ML estimates for possibly hypothetical materials.

* amorphous Ba2Y2O5/germanium: ML-r²SCAN with hybrid band edges (remark: a learned potential made the glass; this method failed a lab check) conduction-band edge of Ba2Y2O5 above that of Ge 2.13 eV
* amorphous Hf0.7Ga0.3O1.85/monolayer molybdenum diselenide: ML-r²SCAN with hybrid band edges (remark: a learned potential made the glass; this method failed a lab check) conduction-band edge of Hf0.7Ga0.3O1.85 above that of MoSe2 1.50 eV
* amorphous Mg0.9Ta0.1O0.7N0.3/silicon: ML-r²SCAN with hybrid band edges (remark: a learned potential made the glass; this method failed a lab check) conduction-band edge of Mg0.9Ta0.1O0.7N0.3 above that of Si 0.84 eV
* amorphous Hf0.9Pr0.1O1.95 on GaN: ML-r²SCAN with hybrid band edges (remark: a learned potential made the glass; this method failed a lab check; 4f levels left out) conduction-band edge of Hf0.9Pr0.1O1.95 above that of GaN 1.86 eV
* amorphous Hf0.7Sn0.3O1.71N0.19 on Ge: ML-r²SCAN with hybrid band edges (remark: a learned potential made the glass; this method failed a lab check) conduction-band edge of Hf0.7Sn0.3O1.71N0.19 above that of Ge 1.41 eV
* amorphous Zn0.7Y0.3O0.7N0.3/4H-SiC: ML-r²SCAN with hybrid band edges (remark: a learned potential made the glass; this method failed a lab check) conduction-band edge of Zn0.7Y0.3O0.7N0.3 above that of 4H-SiC -1.42 eV
* amorphous Mg0.7Ta0.3O1.45/monolayer tungsten disulfide: ML-r²SCAN with hybrid band edges (remark: a learned potential made the glass; this method failed a lab check) conduction-band edge of Mg0.7Ta0.3O1.45 above that of WS2 2.39 eV
* amorphous YTaO4 on GaN: ML-r²SCAN with hybrid band edges (remark: a learned potential made the glass; this method failed a lab check) conduction-band edge of YTaO4 above that of GaN 1.56 eV